Values estimated by a neural network for materials that may not exist (not simulated directly):

[ML-r2SCAN meta-GGA] hexagonal intermetallic GdCuAg (space group #189): best-axis ρλ = 13.3 ×10⁻¹⁶ Ω m²
[ML-r2SCAN meta-GGA] Cr2Pd3Zn2 (space group R3m): best-axis ρλ = 18.2 ×10⁻¹⁶ Ω m²
[ML-r2SCAN meta-GGA] rhombohedral intermetallic LaPdPtRh (space group #160): best-axis ρλ = 15.6 ×10⁻¹⁶ Ω m²
[ML-r2SCAN meta-GGA] orthorhombic intermetallic Ca2Zn3Ga (space group #69): best-axis ρλ = 11.6 ×10⁻¹⁶ Ω m²
[ML-r2SCAN meta-GGA] orthorhombic strontium calcium nickel phosphide (Sr9Ca3Ni4P2) (space group #31): best-axis ρλ = 48.0 ×10⁻¹⁶ Ω m²
[ML-r2SCAN meta-GGA] hexagonal intermetallic Li2PtIn (space group #194): best-axis ρλ = 9.7 ×10⁻¹⁶ Ω m²
[ML-r2SCAN meta-GGA] orthorhombic barium germanide (Ba3Ge4) (space group #71): best-axis ρλ = 16.4 ×10⁻¹⁶ Ω m²
[ML-r2SCAN meta-GGA] tetragonal intermetallic La5Mg4Ag (space group #123): best-axis ρλ = 18.8 ×10⁻¹⁶ Ω m²
[ML-r2SCAN meta-GGA] monoclinic intermetallic Pr2Zr3Zn4 (space group #14): best-axis ρλ = 29.0 ×10⁻¹⁶ Ω m²
[ML-r2SCAN meta-GGA] Sc4Mn2Al3C3 (space group C2/c): best-axis ρλ = 26.0 ×10⁻¹⁶ Ω m²
[ML-r2SCAN meta-GGA] orthorhombic intermetallic MgLiIn4 (space group #63): best-axis ρλ = 11.9 ×10⁻¹⁶ Ω m²
[ML-r²SCAN+rVV10] rhombohedral Cl2La2S (space group #166): best-axis ρλ = 18.9 ×10⁻¹⁶ Ω m²
[ML-r2SCAN meta-GGA] Ba6Ca3Zn4 (space group Pma2): best-axis ρλ = 38.7 ×10⁻¹⁶ Ω m²
[ML-r2SCAN meta-GGA] hexagonal intermetallic La3PdMn2Al3 (space group #189): best-axis ρλ = 20.8 ×10⁻¹⁶ Ω m²
[ML-r2SCAN meta-GGA] tetragonal strontium palladium titanium arsenide (Sr2Pd3TiAs4) (space group #115): best-axis ρλ = 17.9 ×10⁻¹⁶ Ω m²
[ML-r2SCAN meta-GGA] monoclinic intermetallic Zn2Pt4Sn (space group #12): best-axis ρλ = 9.2 ×10⁻¹⁶ Ω m²
[ML-r2SCAN meta-GGA] orthorhombic Au15LaPd2Si5Ti18 (space group #35): best-axis ρλ = 18.5 ×10⁻¹⁶ Ω m²
[ML-r2SCAN meta-GGA] rhombohedral intermetallic Eu3Zn2 (space group #148): best-axis ρλ = 31.2 ×10⁻¹⁶ Ω m²
[ML-r2SCAN meta-GGA] NiAu3Sb2 (space group Cmc21): best-axis ρλ = 14.5 ×10⁻¹⁶ Ω m²
[ML-r2SCAN meta-GGA] hexagonal GeHo2OSY2 (space group #191): best-axis ρλ = 21.1 ×10⁻¹⁶ Ω m²
[ML-r2SCAN meta-GGA] tetragonal intermetallic Y5PdIn4 (space group #123): best-axis ρλ = 17.9 ×10⁻¹⁶ Ω m²
[ML-r2SCAN meta-GGA] Sb3Cl2Al2 (space group C2/m): best-axis ρλ = 19.3 ×10⁻¹⁶ Ω m²
[ML-r²SCAN+rVV10] tetragonal strontium molybdenum phosphide (SrMoP) (space group #129): best-axis ρλ = 18.6 ×10⁻¹⁶ Ω m²
[ML-r2SCAN meta-GGA] monoclinic intermetallic Sc2Pd2Ti3 (space group #12): best-axis ρλ = 17.9 ×10⁻¹⁶ Ω m²
[ML-r2SCAN meta-GGA] orthorhombic vanadium zinc nitride (V2ZnN) (space group #63): best-axis ρλ = 13.4 ×10⁻¹⁶ Ω m²
[ML-r2SCAN meta-GGA] monoclinic intermetallic Y2MgMn2 (space group #15): best-axis ρλ = 27.6 ×10⁻¹⁶ Ω m²
[ML-r2SCAN meta-GGA] triclinic intermetallic V3Pd6Pt2 (space group #2): best-axis ρλ = 17.2 ×10⁻¹⁶ Ω m²
[ML-r2SCAN meta-GGA] orthorhombic barium gallium oxide (Ba4GaO) (space group #31): best-axis ρλ = 57.8 ×10⁻¹⁶ Ω m²
[ML-r2SCAN meta-GGA] tetragonal intermetallic Ga3RuRh2 (space group #123): best-axis ρλ = 13.9 ×10⁻¹⁶ Ω m²
[ML-r²SCAN+rVV10] hexagonal intermetallic Y6CoMg2 (space group #189): best-axis ρλ = 17.6 ×10⁻¹⁶ Ω m²
[ML-r2SCAN meta-GGA] trigonal intermetallic CaCu8In3 (space group #156): best-axis ρλ = 14.7 ×10⁻¹⁶ Ω m²
[ML-r²SCAN+rVV10] monoclinic calcium lanthanum yttrium sulfide (Ca2LaYS4) (space group #10): best-axis ρλ = 18.0 ×10⁻¹⁶ Ω m²